ML estimates for real and hypothetical materials (not calculations):

Crystal; Method; Remark; Barrier height ΦBn [eV]
CrB4(100)/GaSb(111)B contact, fit 3; ML-r²SCAN+rVV10 with HSE06 band edges; this method failed a lab check; 0.6
I4/mcm Mo5Si3(100) on Pca21 ZrO2(110); ML-r²SCAN+rVV10 with HSE06 band edges; this method failed a lab check; 1.6